| Crystal | Space group | Theory | Remark | Minimum lattice thermal conductivity [W/(m K)] |
|---|---|---|---|---|
| BaCu2P2PdSe4S | C222 | ML-r²SCAN+rVV10 | - | 0.533 |
| GaRh₁₂B₆ | Pmc2₁ | ML-DFT (r2SCAN) | probably metallic, and in good metals electrons carry most of the heat | 1.23 |
| MnTl2Ga2F12 | Im-3 | ML-DFT (r2SCAN) | - | 0.699 |
| Y₂SiGeO₇ | Pnma | ML-DFT (r2SCAN) | - | 1.70 |
| Ni₄Ta₃Gd₃Ge₅ | Immm | ML-DFT (r2SCAN) | probably metallic, and in good metals electrons carry most of the heat | 0.86 |
| Y8Te3N | R-3m | ML-r²SCAN+rVV10 | probably metallic, and in good metals electrons carry most of the heat | 0.555 |
| Ti3SnB | Cmcm | ML-DFT (r2SCAN) | probably metallic, and in good metals electrons carry most of the heat | 1.26 |
| AlPdAg₄ | C2/c | ML-DFT (r2SCAN) | probably metallic, and in good metals electrons carry most of the heat | 0.646 |